Estimated by a model fitted to DFT

VRh3(110) on a ZnGeP2(110) substrate; ML-r²SCAN+rVV10 (remark: this method failed a lab check: work of separation); work of separation: 3.7 J/m²
Ir2Si(001) on a BaWO4(001) substrate; ML-r²SCAN+rVV10 (remark: this method failed a lab check: work of separation); work of separation: 0.8 J/m²
P-3m1 Ta2C(10-10) on Pm-3m RbCaF3(100); ML-r²SCAN+rVV10 (remark: this method failed a lab check: work of separation); work of separation: 1.5 J/m²
Nb2B3(010) on a BaS3(100) substrate; ML-r²SCAN+rVV10 (remark: this method failed a lab check: work of separation); work of separation: 2.9 J/m²
film of Ru(0001) on MoSi2(001); ML-r²SCAN+rVV10 (remark: this method has passed no lab check, and failed one on pairs that react); work of separation: 4.7 J/m²
RbLuSe2(0001) on a Ba2ZrO4(110) substrate; ML-r²SCAN+rVV10; work of separation: 0.2 J/m²
ZrN(100) on an Ir3Si(001) substrate; ML-r²SCAN+rVV10; work of separation: 3.6 J/m²
I4/mmm Sr2TiO4(001) on P-4m2 AlInAs2(001) [zincblende (100)]; ML-r²SCAN+rVV10; work of separation: 0.8 J/m²